Properties predicted by machine learning for known or invented materials:

When the (103) face of ordered MgTe$_{0.2}$Se$_{0.8}$ (#139) is calculated with ML-r2SCAN, the surface energy is 0.4 J/m2. We ran ML-r2SCAN on GaIn$_{3}$La$_{3}$Ni$_{20}$Y (#107) and found that its plasma frequency is 2.3 eV. We ran ML-r2SCAN+rVV10 on melt-quenched amorphous Zr$_{32}$Ba$_{4}$O$_{56.4}$N$_{7.7}$ (remark: a learned potential made the glass) and found that its formation energy is -3.4 eV/atom. We ran ML-r2SCAN on the (111) surface of NaLaTiO4 (Pmc21) and found that its ionization potential is 5.4 eV. When ordered CaSe$_{0.75}$S$_{0.25}$ (#166) is calculated with ML-r2SCAN+rVV10, the mean lattice thermal conductivity with one isotope of each element at 300 K by the Boltzmann equation in r2SCAN is 11 W/(m K). When the (0001) face of GeIn$_{2}$La$_{3}$O$_{27}$Sr$_{6}$V$_{6}$ (#162) is calculated with ML-r2SCAN, the surface energy is 1.0 J/m2. We ran ML-HSE06 with spin–orbit coupling on the In$_{0.375}$Al$_{0.625}$As$_{0.375}$Sb$_{0.625}$/In$_{0.5}$Al$_{0.5}$As$_{0.625}$Sb$_{0.375}$ interface on a (110) GaAs substrate (remark: this method failed a lab check) and found that its hole barrier from the first layer into the second is 0.2 eV. When CoO$_{6}$PuSr (#81) is calculated with ML-r2SCAN+U, the shear modulus is 34 GPa. When Pbam Ca2SnO4(010) on Fm-3m ErAs(100) is calculated with ML-r2SCAN+rVV10 (remark: this method failed a lab check), the work of separation is 1.7 J/m². We ran ML-r2SCAN+rVV10 on the (010) face of SnC$_{6}$As$_{2}$H$_{18}$Cl$_{4}$ (#14) and found that its surface energy is 0.1 J/m2. When neutral Va$_\text{N}$ in C$_{3}$NNb$_{4}$ (#71) (N-rich) is calculated with ML-r2SCAN, the formation energy is 1.6 eV. We ran ML-r2SCAN on the (100) face of CaGe (#14) and found that its surface energy is 0.6 J/m2. We ran ML-r2SCAN on Ag$_{10}$La$_{3}$Li$_{10}$N$_{3}$P$_{3}$ (#1) and found that its estimated band gap is 0.0 eV. When the (101) face of BBe$_{4}$N$_{8}$PSi$_{2}$ (#1) (from the bulk band edges) is calculated with ML-r2SCAN, the ionization potential is 7.0 eV. When Ga$_{3}$HfIr$_{2}$Os$_{2}$ (#160) is calculated with ML-PBEsol, the bulk modulus is 249 GPa. When TiInGa3Te2S6 (P-1) (at 300 K) is calculated with ML-r2SCAN, the isotopically pure lattice thermal conductivity is 2.6 W/(m K). When amorphous Zr41Hf39Al20 oxide is calculated with ML-r2SCAN (remark: a learned potential made the glass), the static dielectric constant is 19. When Cd/As site exchange in ordered Mg$_{0.5}$Cd$_{0.5}$As$_{2}$ (#7) (charge: 0) is calculated with ML-r2SCAN, the energy to exchange two nearby atoms is 2.1 eV. We ran ML-HSE06 on ordered Hg$_{0.5}$Zn$_{0.5}$F$_{2}$ (#140) and found that its electronic permittivity is 2.7. We ran ML-r2SCAN on the (112) face of Cd$_{2}$MgO$_{8}$V$_{2}$ (#14) (from the bulk band edges) and found that its ionization potential is 7.7 eV. We ran ML-r2SCAN on Y11Au4Al9 (Cmmm) and found that its plasma frequency is 2.7 eV. When the (210) face of AuPtZnZr (#216) is calculated with an ML model of the study of adsorption in HSE06+D4 (starting from r2SCAN's structures), the adsorption energy of H by HSE06+D4 is -0.5 eV. We ran ML-RPBE on the (112) surface of Li2B24C (P-4n2) and found that its adsorption energy of H by RPBE is -0.9 eV. When the TiAlN$_{2}$(001) [rock salt (100)]/calcium scandate (001) interface is calculated with ML-r2SCAN+rVV10 with HSE06 band edges (remark: this method failed a lab check), the electron barrier is 0.6 eV.